# Learned estimates of DFT results for real and hypothetical materials (not calculations)

ML-HSE06+SOC run on GaN/In0.125Al0.25Ga0.625N heterostructure on a (10−10) ZnO substrate (remark: this method failed a lab check) finished: hole barrier from the first layer into the second = 0.1 eV
ML-r2SCAN+rVV10 run on Rh(001) bonded to NiSi(210) (MnP structure) (remark: this method failed a lab check) finished: work of separation = 4.6 J/m²
ML-RPBE run on Nb3Ta4Hf [P4/nmm], (102)-oriented surface finished: adsorption energy of N by RPBE = -2.6 eV
ML-DFT-r2SCAN run on Ni3Si [P4/mmm], (102)-oriented surface finished: work function = 4.9 eV
ML-DFT-r2SCAN run on a-SiO2 with a Tl3Ta metal gate (remark: a learned potential made the glass) finished: unrelaxed work of separation = 0.1 J/m²
ML-r2SCAN+rVV10 run on film of SiO2(001) (I-42d) on Mg2PN3(100) (remark: this method failed a lab check) finished: work of separation = 2.3 J/m²
ML-r2SCAN+rVV10 run on Ti5Sn2As2 [Cmce], (021) surface finished: surface energy = 1.5 J/m2
ML-DFT-HSE06 run on NpMg2K3Se6 [I4/mmm] finished: predicted band gap = 1.2 eV
ML-DFT-r2SCAN run on a-Al0.61La0.24Si0.15O1.57 (remark: a learned potential made the glass) finished: formation energy = -3.3 eV/atom
ML-DFT-r2SCAN run on AlCaON [Pmc21], neutral oxygen-site vacancy (V_O), O-rich finished: formation energy = 6.7 eV
ML-HSE06 on a learned potential's paths run on SnP2H6O9 [Cm], migration of the tin vacancy, ion charge: 2, path: the easiest finished: migration barrier = 1.3 eV
ML-DFT-r2SCAN run on Pt8Ru3FeZn16 [I4/mmm] finished: formation energy = -0.4 eV/atom
ML-r2SCAN+rVV10 run on CH4Co2O7P2 [C2/c] finished: predicted band gap = 1.6 eV
ML-r2SCAN+rVV10 with HSE06 band edges run on Sb(0001)/KTaO3(110) stack (remark: this method failed a lab check) finished: electron barrier = 0.1 eV
ML-DFT-r2SCAN run on CaH4C4O6 [C2221] finished: shear modulus = 26 GPa
ML-DFT-r2SCAN run on IrRh15Fe4 [Ibam] finished: plasma frequency = 3.5 eV